Estimates for ideal, clean interfaces

We ran estimated r2SCAN+rVV10 on cubic CaO(100) with a hexagonal CdS(101̄0) overlayer and found that its ideal work of separation (W_sep) is 0.7 J m⁻². When tetragonal BaTiO₃(210) with a rhombohedral RbTmO₂(101̄4) overlayer is calculated with estimated r2SCAN+rVV10, the ideal work of separation (W_sep) is 1.5 J m⁻².